Machine-learning estimates, not calculations

Compound  Method  Work of separation [J m⁻²]
Ta(110) [Im-3m]/PtCoO$_{2}$(0001) [R-3m]  ML-estimated r²SCAN+rVV10  7.24
LiC(101) [Immm]/AgScSe$_{2}$(0001) [P-3m1]  ML-estimated r²SCAN+rVV10  0.87
Yb(110) [Fm-3m]/ScGe(111) [Cmcm]  ML-estimated r²SCAN+rVV10  1.52
CaAg(001) [Cmcm]/AuZn(111) [Pm-3m]  ML-estimated r²SCAN+rVV10  2.26